Estimated by a model fitted to DFT

- hexagonal GaN, Li_Ga-Ti_Ga complex: estimated HSE06 complex binding energy for total charge -1 1.26 eV
- zinc-blende SiGe, O on Si's site next to interstitial Li, an ordered alloy: ML-HSE06 binding energy at E_F = mid-gap 0.77 eV
- cubic In2O3, F at a site normally held by O as a nearest neighbour of substitutional Sr on the In site: ML-HSE06 complex binding energy, F_O(+1) + Sr_In(0) → F_O–Sr_In(+1) 0.48 eV
- tetragonal SrTiO3, Ni in interstitial configuration in charge state +4: estimated r2SCAN migration enthalpy 1.82 eV
- α-SnO [P4/nmm], P on O's site next to interstitial vanadium (V, which isn't a vacancy): ML-estimated HSE06 pairing energy (positive = bound) for P(O) (q = -1) + vanadium(i) (q = +3) -> (P(O)-vanadium(i)) (q = +2) 1.14 eV
- quartz-type GeO2, vacant Ge site next to an interstitial Li atom: surrogate HSE06 binding energy at E_F = mid-gap 1.44 eV
- beta-Si3N4, In on Si's site next to interstitial H: ML-estimated HSE06 (remark: shallow levels aren't counted) thermodynamic 0/-2 level above the valence band 4 eV
- bixbyite Y2O3, one P atom in place of a host Y atom and a vacancy on the O sublattice on neighbouring sites: ML-predicted HSE06 (remark: shallow levels aren't counted) charge transition level (+1/0) below the conduction band minimum 1.56 eV